Calculated results with some random noise added

With approximate HSE06, we obtain for the Si_C–V_C complex, q = -2 in diamond a kinetic barrier to long-range diffusion (in all three dimensions) of 8.21 eV. With approximate HSE06, we obtain for Zr on In's site next to Zr on In's site in bixbyite In2O3 a reaction energy gain for Zr_In(+1) + Zr_In(+1) → Zr_In–Zr_In(+2) of 0.21 eV. Calculations on Si-site Sb with an adjacent Si vacancy in charge state 0 in SiC in F-43m (3C, unpaired electrons: 1) with approximate r2SCAN yield a migration barrier (in all three dimensions) of 4.5 eV. With approximate HSE06, we obtain for the P_Ge substitutional defect directly beside an empty Ge lattice site in diamond-cubic Ge in Fd-3m a -1/-2 level relative to the VBM of 0.48 eV. With approximate HSE06, we obtain for the V_O-V_Si pair in hafnon, HfSiO4 (remark: v_O–v_Si can rearrange into a lower defect) a -2/-3 transition level relative to the CBM (downward) of 1.65 eV. With approximate HSE06, we obtain for N on Se moving with a neighbouring V_Se with charge -1 in WSe2 in P63/mmc (bulk 2H) a migration energy (within the (0 0 1) plane) of 2.76 eV. With approximate HSE06, we obtain for the nearest-neighbour pair of Se occupying one S site and P at a site normally held by S in bulk 2H-MoS2 (remark: P_S–Se_S(-1) has its parts in two layers) a pair binding energy for a Fermi level at the valence band's top of 0.26 eV. With approximate HSE06, we obtain for a nearest-neighbor pair of a F atom at an interstitial site and Sn in place of one Ge atom in zinc-blende SiGe (an ordered alloy) (remark: Sn_Ge(0) can rearrange into a lower defect; F_i(+1) can rearrange into a lower defect; F_i can rearrange into a lower defect) a pair binding energy at total charge +1 of 0.11 eV.